Approximate values from a learned model

| Crystal | Functional | Remark | Result |
|---|---|---|---|
| Ba(110)/V₂C(110) (ζ-Fe2N type) | ML-r²SCAN+rVV10 | this method failed a lab check | interface separation energy 1.95 J m⁻² |
| Ir(111) covered by Ta₃B₂(110) | ML-r²SCAN+rVV10 | this method failed a lab check | work of separation per unit area 6.23 J m⁻² |